Machine-learning estimates for possibly hypothetical materials:

Calculations on CaLa3Rh6O14 (Pm) with ML-DFT (r2SCAN) yield a real part of the dielectric constant at a wavelength of 633 nm of 9.
Calculations on Sr3Au4Si2 (C2/m) with ML-DFT (r2SCAN) yield a real part of the dielectric constant at a wavelength of 633 nm of -6.